compound & space group & system & theory & remark & result \\
\hline
Dy₂ZrO₅ & Cmcm & (001)-oriented surface, from the bulk band edges & ML-HSE06 & 4f levels left out & ionization potential 5.45 eV \\
Xe(111) (Fm3̄m)/BaNiF₆(112̄0) (R3̄m) heterostructure & - & - & ML-r²SCAN+rVV10 with HSE06 band edges & - & valence offset (film less substrate) 2.16 eV \\